Within ML-r2SCAN+rVV10, ZnGa$_2$Te$_5$W$_2$Se$_3$ in No. 167 (T/K = 300) is found to have a four phonon percent of heat carrying phonons scattering of 5.2.
Within ML-r2SCAN, erbium pyrosilicate in No. 14 (T/K = 300) is found to have a four phonon percent of heat carrying phonons scattering of 8.
K10Tl5In5Br12F8 in Amm2 (at 300 K) was studied in ML-r2SCAN+rVV10, where its four phonon percent of heat carrying phonons scattering equals 20.
Within ML-r2SCAN, Ag2CeP2 in P-3m1 (at 300 K) is found to have a four phonon percent of heat carrying phonons scattering of 20.
Within ML-r2SCAN+U+rVV10, iron(III) oxychloride in No. 29 (T/K = 300) is found to have a four phonon percent of heat carrying phonons scattering of 19.
Within ML-r2SCAN+U, VSeF$_3$ in No. 14 (T/K = 300) is found to have a four phonon percent of heat carrying phonons scattering of 17.
SrMgSn in No. 62 (T/K = 300) was studied in ML-r2SCAN, where its four phonon percent of heat carrying phonons scattering equals 8.
HgAl2Te4 in I-4 (at 300 K) was studied in ML-r2SCAN+rVV10, where its four phonon percent of heat carrying phonons scattering equals 14.
Within ML-r2SCAN, Si$_3$P$_4$ in No. 148 (T/K = 300) is found to have a four phonon percent of heat carrying phonons scattering of 3.3.
calcium silicon nitride in No. 64 (T/K = 300) was studied in ML-r2SCAN, where its four phonon percent of heat carrying phonons scattering equals 13.
Within ML-r2SCAN+rVV10, Ca2CdS3 in P-3m1 (at 300 K) is found to have a four phonon percent of heat carrying phonons scattering of 14.
Within ML-r2SCAN, strontium aluminosilicate in No. 159 (T/K = 300) is found to have a four phonon percent of heat carrying phonons scattering of 13.
monoclinic Ag2S5UZn2 in #12 (at 300 kelvin) was studied in ML-r2SCAN, where its four phonon percent of heat carrying phonons scattering equals 27.
Within ML-r2SCAN+rVV10, RbDyS$_2$ in No. 1 (T/K = 300) is found to have a four phonon percent of heat carrying phonons scattering of 8.
CdGa$_4$As$_4$S in No. 160 (T/K = 300) was studied in ML-r2SCAN, where its four phonon percent of heat carrying phonons scattering equals 14.
MgZnTeSe in No. 160 (T/K = 300) was studied in ML-r2SCAN, where its four phonon percent of heat carrying phonons scattering equals 16.